C10H21NO3(001) slab [P21], from the bulk band edges
functional: ML-HSE06
ionization potential (IP): 6.2 eV

GaNb2 [Pnma], neutral missing Nb atom, Nb-rich growth conditions
functional: ML-r2SCAN
E_f: 2.4 eV

KCl(100) [Fm-3m] covered by AlP(100) [F-43m]
functional: ML-r²SCAN+rVV10 with HSE06 band edges
band offset VBM(AlP) − VBM(KCl): 3.3 eV

KW5ReAsTe7 [Imm2], (011) surface
functional: an ML model of the study of adsorption in HSE06 (starting from r²SCAN+rVV10's structures)
energy of oxygen adsorption with the Heyd–Scuseria–Ernzerhof (HSE06) functional: 0.4 eV

Hf3BAs2 [Immm], (010) surface
functional: ML-RPBE
O adsorption energy (RPBE): -1.2 eV

amorphous Ge10Si14Sb11Te42S23 (at.%)
functional: an ML model of a learned potential
density: 4.2 g/cc

Al2CaO4 [P21/m]
functional: ML-r2SCAN
isotopically pure average lattice thermal conductivity at room temperature (r2SCAN, BTE): 17 W/mK

YSr3Ba3 [P63/m]
functional: ML-r2SCAN
rigidity modulus: 7 GPa

crystalline AgIrN2 on top of a-Al2O3
functional: ML-r2SCAN
remark: a learned potential made the glass; this method failed a lab check
effective work function: 4.5 eV

CoC8O4F4·4H2O [P21/m]
functional: ML-HSE06
estimated energy gap: 3.9 eV

RbLaN4H8 [Cc]
functional: ML-HSE06
estimated energy gap: 4.0 eV

N7H10O5 [P1]
functional: ML-r²SCAN+rVV10
electron effective mass: 16 m0

AgNaI2 [I4/mcm]
functional: ML-r²SCAN+rVV10
effective mass of a hole (m*h): 1.0 m0

AsOF [Pna21]
functional: ML-r²SCAN+rVV10
rigidity modulus: 9 GPa

amorphous As15Sb61Te24 (at.%)
functional: ML-r²SCAN with HSE06's shift
remark: a learned potential made the glass; this method failed a lab check
estimated E_Tauc: 0.3 eV

In2O3(100) [Ia-3] covered by Nb2O5(100) [C2/c]
functional: ML-r²SCAN+rVV10 with HSE06 band edges
band offset VBM(Nb2O5) − VBM(In2O3): -0.3 eV

Y5Ge3 on diamond(110)
functional: ML-r²SCAN with HSE06 band edges
remark: this method failed a lab check
n-type barrier height: 4.1 eV

TaMnB2 [Amm2]
functional: ML-r2SCAN
estimated energy gap: 0.0 eV

FeBi2O5 [P-1], Fe vacancy (v(Fe)) diffusion, ion charge: 2, path: the easiest
functional: ML-r²SCAN+U on a learned potential's paths
E_mig: 1.9 eV

Hf3Cr4SnRu4 [Amm2]
functional: ML-r2SCAN
plasma energy: 2.0 eV

WCd2K2O6 [C2/m]
functional: ML-rev-vdW-DF2
estimated energy gap: 2.3 eV

AlMgSbS [R3m]
functional: ML-r²SCAN, quasi-harmonic to first order
r²SCAN orientation-averaged coefficient of linear thermal expansion at room temperature: 6 10⁻⁶/K

amorphous S76Ca24 oxide
functional: ML-r²SCAN+rVV10
remark: a learned potential made the glass
ΔE_form: -2.1 eV/atom

InGaAs (87.5% In)/AlGaAs (25% Al) heterostructure, coherently strained to (001)-oriented AlAs0.875P0.125
functional: ML-HSE06 with spin–orbit coupling
remark: this method failed a lab check
band offset VBM(In0.875Ga0.125As) − VBM(Al0.25Ga0.75As): 0.5 eV

Sn3CuRh2La3 [P-62m]
functional: ML-r2SCAN
plasma energy: 2.5 eV

monoclinic Zn3B2O6
functional: ML-r2SCAN
ion-clamped dielectric constant: 3.0

FPtSi(010) slab [P21/c]
functional: ML-r2SCAN
work function φ: 5.3 eV

CuPd9Sn2 [P4/mmm]
functional: ML-r2SCAN
plasma energy: 3.7 eV

Fe(110) on B2O3(01−11) (trigonal boria structure)
functional: ML-r²SCAN+rVV10 with HSE06 band edges
n-type barrier height: 3.3 eV

CuYTe2 [Pnma]
functional: ML-r²SCAN+rVV10
rigidity modulus: 23 GPa

GaNiHfLi(110) slab [F-43m], from the bulk band edges
functional: ML-HSE06
ionization potential (IP): 3.9 eV

Ni16GaCrMnGd [P4/mmm]
functional: ML-r2SCAN
plasma energy: 3.1 eV